All results below come from a machine-learned surrogate that estimates what the named method would give; none is a calculation or measurement. Some random noise has been added.

The ML-HSE06 result for the incremental interstitial binding energy of the Mg4V cluster in germanium with an interstitial W atom attached (remark: all defects neutral) is about 2.80 eV.
ML-r2SCAN+rVV10 | B-ended VB2(0001) (aluminium diboride structure) covered first with F at an areal density of 5.6 nm^-2 and then with Ag(111) (remark: this method has passed no lab check, and failed one on pairs that react) | relaxed work of separation (impurity left on the energetically preferred surface) | 1.1 J/m²
Property: interfacial work of separation; system: Ta(110)/SrF2(111) (fluorite structure) with F at a coverage of 2/3 ML between film and substrate (remark: not checked against measurements); ML-r2SCAN value: 0.4 J/m².
Density functional theory with ML-HSE06 puts the binding energy (drop in energy from two distant neutral defects to one neutral pair) for a pair of adjacent defects in Ge (Fd-3m) comprising Sr on a host lattice site and one Ni atom in place of a host Ge atom at 1.6 eV.
For EuSi2 on Si(001) with C on a host lattice site at the interface (remark: an idealized interface), the interface segregation energy (referenced to the dopant inside the semiconductor, negative if the best interface site attracts it) expected from ML-r2SCAN is -1.7 eV.
Here the interface segregation energy (lowest-energy interface site minus semiconductor bulk site) for an extra S atom between lattice sites placed at the V2H-on-Si(001) interface (remark: an idealized interface) is given by ML-r2SCAN as about -3.6 eV.
The value we adopt for the ML-HSE06 pair binding energy of a defect pair in α-Al2O3 with the Pd-on-Al substitution next to a single Cl interstitial (remark: all defects neutral) is 2.1 eV.
In the ML-HSE06 description of one In atom in place of a host Ge atom and Sc occupying one Si site side by side in SiGe, ordered as zinc blende (the real alloy is random) (remark: all defects neutral), the defect-pair binding energy is 0.42 eV.
The ML-r2SCAN+rVV10 result for the film-substrate work of separation (including relaxation, with the impurity remaining on the surface where it is more stable) of a layer of Pt(111) on a substrate of CuAl2-type Ni2B(101) with 0.93 ML of O sandwiched between them (remark: this method has passed no lab check, and failed one on pairs that react) is about 0.5 J/m2.
